Estimates, from a fitted model

# ML-estimated fundamental band gap [eV]; ML-estimated point of fusion [kelvin]
C0.75O0.25 = 2.1 921
PrFe5NiO10 = 1.8 1716
P212121 Cs2Sr3(As2O7)2 = 4.7 1369
Cr1.92S3Y0.08 = 0.9 1589
Rb0.6Na2.4Li9P4S16 = 3.6 946
F2 (P6_3/mmc, no. 194) = 6.3 76.5
NaBe4N3 = 3.2 1641
K2Ti2As2Se = 0.45 1418